Rough figures, taken from calculations and perturbed at random.

If approximate r2SCAN+rVV10 with HSE06 band edges is used for the ScAlCO(01-12) [R-3m]/scandium oxide (100) [Ia-3] heterojunction, the resulting valence band offset Ev(ScAlCO) − Ev(Sc2O3) is 3.77 eV.
The value we adopt for the approximate r2SCAN+rVV10 with HSE06 band edges conduction band offset Ec(antimonene) − Ec(BiOBr) of antimonene on BiOBr (remark: unreliable, as it has next to no gap) is 1.32 eV.
Approximate HSE06 + SOC predicts the shift in the Schottky barrier for electrons for Ga replacing Si in the amorphous layer at the Pt0.50Si0.50/Si interface (site 10, 5-fold Pt coordination, sample 3) to be about 0.00 eV.
Note that the approximate r2SCAN+rVV10 with HSE06 band edges valence band offset Ev(PbI2) − Ev(Bi2Se3) for bismuth selenide/lead iodide bilayer (remark: this method failed a lab check: barrier for holes) is -0.6 eV.
The entry for B on Ga's site in wurtzite GaN (P63mc) records the approximate DFT (r2SCAN) charge-state transition level (+/0) referenced to the VBM as -0.23 eV.
Our approximate hybrid DFT (HSE06) estimate of the highest solute-jump saddle-point energy Esp for vacancy-assisted diffusion of substitutional C on O sites in α-quartz SiO2 (P3221, doubly negative) (remark: The r2SCAN search in the smaller supercell gave a path whose top lies 0.4 eV above this path's highest saddle in that same cell; In r2SCAN a form with the empty site further from the guest, or the host further rearranged, lies up to 0.8 eV below the lowest compact form; The r2SCAN search in 72 sites also met a path whose top is at only about 4.2 eV; The lowest form's or the saddle's largest moves, in the smaller cell and then in HSE06, add up to over 0.8 Å, so HSE06's value is less sure) is about 4.69 eV.
For the ΔEm for 3D migration of interstitial H (H_i) diffusion in diamond-cubic Si (Fd-3m, singly negative), approximate hybrid DFT (HSE06) yields about 0.79 eV.
The value we adopt for the approximate DFT (r2SCAN) ΔE_seg (Si0.5Ge0.5 bulk → interface) of F (interstitial) at the boundary between the Si0.5Ge0.5 layer and the underlying Si(110) (areal density 0.6 × 10¹⁴ cm⁻²) (remark: the alloy is an ordered stand-in) is 0.0 eV.
Q: What is the approximate HSE06 + SOC valence band offset Ev(In0.0625Al0.9375Sb) − Ev(In0.0625Al0.1875Ga0.75As0.25Sb0.75) for an Al0.9375In0.0625Sb/In0.0625Al0.1875Ga0.75As0.25Sb0.75 heterostructure grown on GaSb(001)? A: about 0.0 eV.
For Zn in Al at 850 K, the approximate DFT (r2SCAN) strongest segregation energy is -0.10 eV.
Going by approximate DFT (r2SCAN), the E(d = 4.61 Å) − E(nearest pair) for q = +1 (lowest found) for Al on the Ga site paired with Sn on the Ga site in ZnGaInO4 (P2/m, atomically ordered alloy) should be about 0.1 eV.
